a-Ta2O5-TiO2-GeO2 (molar ratio 58.7:22.2:19) / ML-r2SCAN+rVV10 (remark: a learned potential made the glass) / density 6.72 g/cm³